Estimates, from a fitted model

# ML-estimated elastic constant C11 [GPa]; ML-estimated thermal conductivity [W/(m K)]; ML-estimated formation energy [eV/atom]; ML-estimated highest phonon frequency [cm⁻¹]; ML-estimated melting temperature [K]
PbSe0.85S0.15 120, 1.34, -0.49, 62.4, 1300
Cs0.06K1.94PdBr6 [No. 225] 22, 0.74, -1.12, 259, 700
CaPb0.97Sn0.03 [No. 123] 58, 24.8, -0.63, 157, 1200
Sm2FeOs4Si2 280, 4.11, -0.49, 396, 1900
CeCd0.05Sb11.95Ru4 180, 2.38, -0.36, 243, 1400
Sr0.5Pr0.5 [No. 225] 27, 13.0, -0.03, 95.3, 1100
Ge3Ga2Cu3O12 230, 4.78, -1.70, 863, 1600
La4Ti8Si9Ge2 210, 4.89, -0.81, 427, 2000
Cu2SiTe4 55, 4.78, -0.17, 363, 840
LiCdF3 130, 2.58, -2.69, 498, 1100
KMgInP2 90, 3.22, -0.64, 339, 1200
Mg2Ge0.75Si0.25 120, 3.90, -0.33, 276, 1300
Ti3Ge2Pt2 260, 2.34, -0.87, 314, 1700
Hf0.1Se2Sn0.9 100, 2.65, -0.51, 253, 960
Ba3Ga2Si3O12 160, 2.77, -3.12, 1015, 1800
NiZn3Se3Te 90, 1.66, -0.61, 251, 1300
SrMg(SiO3)2 210, 4.24, -3.33, 1084, 1700
BiMn8 130, 4.45, 0.00, 291, 1400
H4Se3O8 37, 1.98, -0.87, 2000, 440
Se2O5F2 27, 2.09, -0.92, 1044, 310
K2NaBiBr6 29, 0.385, -1.43, 188, 790
WTaBr [Im-3m] 200, 8.3, -0.37, 242, 1800
CrGe2 [P6222] 230, 4.07, -0.04, 270, 1200
Sc0.72Cr0.28 110, 3.89, -0.03, 260, 1500
Mo3Sb5.24Te1.76 180, 4.21, -0.17, 261, 1500
Lu2Hf2O7 330, 1.78, -3.80, 809, 2700
Tb0.09Zr0.91O1.909 360, 3.04, -3.81, 749, 2400
Al0.05Ga0.95N 350, 48.3, -0.77, 713, 2200
Zn0.9O0.1Br2 25, 1.23, -1.08, 379, 630
CsZnBr3 22, 0.445, -1.60, 230, 680
Ba3Fe9Si3Ge4 150, 2.10, -0.33, 381, 1400
SrPt3 200, 27.8, -0.58, 191, 2000